Estimates for ideal, clean interfaces

tetragonal K$_{2}$MgH$_{4}$(001) covered by orthorhombic PbCl$_{2}$(100) by ML-predicted r2SCAN+rVV10 → work of separation 0.22 J/m²
Fm-3m Ca(100) on P4/mmm TiAlN2(001) [rock salt (100)] by ML-predicted r2SCAN+rVV10 → work of separation 0.87 J/m²
tetragonal SnO(001) covered by CsCl-type NdCd(100) by ML-predicted r2SCAN+rVV10 (remark: this method failed a lab check: work of separation) → work of separation 1.66 J/m²
orthorhombic Sc$_{2}$Se$_{3}$(001) covered by zinc-blende AlSb(110) by ML-predicted r2SCAN+rVV10 → work of separation 0.52 J/m²
pyrochlore Bi$_{2}$Ir$_{2}$O$_{7}$(100) covered by orthorhombic NbB(010) by ML-predicted r2SCAN+rVV10 → work of separation 4.21 J/m²
rhombohedral LaAlO$_{3}$(0001) covered by cubic LaRu$_{2}$(111) by ML-predicted r2SCAN+rVV10 (remark: this method failed a lab check: work of separation) → work of separation 1.85 J/m²
orthorhombic CaTi$_{2}$O$_{4}$(021) covered by body-centered tetragonal In(110) by ML-predicted r2SCAN+rVV10 → work of separation 2 J/m²
In(101) on Ta2C(01−12) (anti-CdI2 structure) by ML-predicted r2SCAN+rVV10 (remark: this method has passed no lab check, and failed one on pairs that react) → work of separation 2.76 J/m²